Neural-network predictions

Compound & Functional & Predicted band gap of the second layer [eV] \\
\hline
InAs$_{1-x}$P$_{x}$ (x = 0.1875)/GaAs$_{1-x}$Sb$_{x}$ (x = 0.6875) heterojunction, strained to GaSb (001) & ML-HSE06+SOC & 0.338 \\
silicon/Si$_{0.21875}$Ge$_{0.6875}$Sn$_{0.09375}$ heterojunction, strained to Si$_{0.25}$Ge$_{0.75}$ (001) & ML-HSE06+SOC & 0.67 \\
MgS/Zn0.8125Cd0.1875Se on GaAs(001) & ML-HSE06+SOC & 2.06 \\
Cd$_{0.25}$Mg$_{0.75}$S$_{0.3125}$Se$_{0.6875}$/indium phosphide heterojunction, strained to InP (110) & ML-HSE06+SOC & 1.38 \\